Estimates for ideal, clean interfaces

formula & method & work per unit area to separate the interface into two free surfaces [J/m²] \\
\hline
perovskite CaSnO$_3$(001) with a cubic YNiBi(110) overlayer & estimated r2SCAN+rVV10 & 1.91 \\